Machine-learning estimates, not calculations

ML-HSE06 run on quartz-type GeO2, substitutional Y on the Ge site directly beside Si on the Ge sublattice (remark: shallow levels aren't counted) finished: depth of the +1/0 level below the CBM = 4.28 eV
surrogate HSE06 run on beta-Si3N4 in P63/m, complex of an As_Si substitution and a vacant silicon site (remark: shallow levels aren't counted) finished: transition level below conduction band (-2/-3) = 3.02 eV
ML-HSE06 run on β-Ga2O3, extra Ni atom between lattice sites and Li at a site normally held by Ga side by side (remark: shallow levels aren't counted) finished: +1/0 level below the conduction band minimum = 3.24 eV
ML-predicted HSE06 run on m-HfO2, nearest-neighbor pair of tin in place of one hafnium atom and a P_O substitution (remark: shallow levels aren't counted) finished: +3/-1 thermodynamic level below the CBM = 3.27 eV
surrogate HSE06 run on wurtzite ZnO, Na on Zn's site next to interstitial C (remark: shallow levels aren't counted) finished: +1/0 level below the conduction band minimum = 0.86 eV
surrogate HSE06 run on cuprite Cu2O, lanthanum on the copper site next to manganese substituting for copper (remark: shallow levels aren't counted) finished: +1/0 thermodynamic level below the CBM = 0.47 eV
ML-predicted HSE06 run on monoclinic ZrO2, Sr on Zr's site next to interstitial Cl (remark: shallow levels aren't counted) finished: +2/+1 transition level relative to the CBM (downward) = 4.84 eV
ML-predicted HSE06 run on antiferrodistortive SrTiO3, Nb_Ti-Re_Ti complex (remark: shallow levels aren't counted) finished: transition level below conduction band (+2/+1) = 0.53 eV
estimated HSE06 run on HfZrO4 in Pc, Li substituting for Hf beside a K_Zr substitution, an ordered alloy (remark: shallow levels aren't counted) finished: depth of the 0/-1 level below the CBM = 4.35 eV
ML-predicted HSE06 run on bixbyite In2O3, N atom occupying an O site paired with P replacing an In atom (remark: shallow levels aren't counted) finished: transition level below conduction band (+6/+5) = 2.41 eV
ML-HSE06 run on α-quartz SiO2, Br at an O site paired with Sn in place of one Si atom (remark: shallow levels aren't counted) finished: transition level below conduction band (+1/0) = 3.38 eV
ML-HSE06 run on orthorhombic Si2N2O, hafnium on the silicon site paired with a vacant nitrogen site (remark: shallow levels aren't counted) finished: distance of the -1/-2 level below the conduction band = 0.76 eV
ML-predicted HSE06 run on In0.5Ga0.5As, with In and Ga in alternate (001) planes (the real alloy is mostly random), complex of W substituting for In and substitutional W on the Ga site at nearest-neighbour separation (remark: shallow levels aren't counted) finished: E_C − ε(+2/+1) = 0.02 eV
ML-HSE06 run on zinc-blende ZnS in F-43m, substitutional P on the S site in the first coordination shell of substitutional Ti on the Zn site (remark: shallow levels aren't counted) finished: transition level below conduction band (+1/0) = 1.39 eV
ML-predicted HSE06 run on InGaZnO4 in P2/m, one Te atom in place of a host O atom as a nearest neighbour of Ca occupying one Zn site, an ordered alloy (remark: shallow levels aren't counted) finished: +2/+1 level below the conduction band minimum = 1.71 eV
ML-estimated HSE06 run on rutile TiO2 in P42/mnm, nearest-neighbor pair of Na at a Ti site and a C_O substitution (remark: shallow levels aren't counted) finished: -2/-3 transition level relative to the CBM (downward) = 0.48 eV